Estimates, from a fitted model

# ML-estimated elastic stiffness c_44 [GPa]; ML-estimated average atomic volume [Å³/atom]; ML-estimated highest phonon frequency ω_max [cm⁻¹]
Co0.99Mn0.01O2H2: 28.1 8.02 3700
sodium calcium chloride (Na2CaCl4): 11.3 25.1 260
BaPrFeZn0.15Cu0.85O5.15 (P4/mmm): 59 12.96 650
cubic niobium titanium antimonide (NbTiSb) (Im-3m, No. 229): 59 18.97 270
K2HfCl6 (Fm-3m): 8.8 27.8 330
cubic Te0.69Sb6.31Mo3 (Im-3m, No. 229): 70 22.2 270
Sb4.93Te2.07Mo3: 75 22.6 260
cubic intermetallic TiNi2Sn0.9Fe0.1 (Fm-3m, No. 225): 84 13.95 240
Gd4HfCd: 28.1 28.7 130
intermetallic Fe0.85Hf0.15: 92 13.17 330
Ir0.05Ta0.95: 78 17.86 210
zirconium beryllium oxide (ZrBe2O4): 109 9.38 970
gallium carbide (GaC3): 15.7 13.01 1900